Properties predicted by machine learning for materials that may not exist.

crystal	space group	theory	electronic permittivity
BaSr2GaO4Cl	I4/mcm	ML-r2SCAN	3.5